Estimates for ideal, clean interfaces

Li(110)/CuAlS2(101) junction
functional: estimated r2SCAN+rVV10
remark: this method failed a lab check: work of separation
work of separation: 1.44 J/m²

SrSn(001)/KO(111) junction
functional: estimated r2SCAN+rVV10
remark: this method failed a lab check: work of separation
work of separation: 0.34 J/m²

Pd13Te3(100)/BaO(100) junction
functional: estimated r2SCAN+rVV10
remark: this method failed a lab check: work of separation
work of separation: 1.09 J/m²

Na2O(111)/SrZnF4(112) junction
functional: estimated r2SCAN+rVV10
work of separation: 0.63 J/m²

Pnnm CrB4(100) on P-3m1 TiTe2(0001)
functional: estimated r2SCAN+rVV10
work of separation: 1.91 J/m²

TiO(20-1)/YCu5(0001) junction
functional: estimated r2SCAN+rVV10
work of separation: 2.2 J/m²

Dy(10-10)/NbIr(110) junction
functional: estimated r2SCAN+rVV10
work of separation: 3.58 J/m²

LaNi2(110)/TiRu(110) junction
functional: estimated r2SCAN+rVV10
work of separation: 3.72 J/m²

R-3 Y6WO12(10-11) on Pnma Sr2Ge(010)
functional: estimated r2SCAN+rVV10
work of separation: 1.89 J/m²

AgSbF6(100)/Mg3NF3(100) junction
functional: estimated r2SCAN+rVV10
work of separation: 1.13 J/m²

Mo2B(101) covered by RuAl(110)
functional: estimated r2SCAN+rVV10
remark: this method has passed no lab check, and failed one on pairs that react
work of separation: 4.62 J/m²

Ag(111)/Cs(100) junction
functional: estimated r2SCAN+rVV10
work of separation: 0.8 J/m²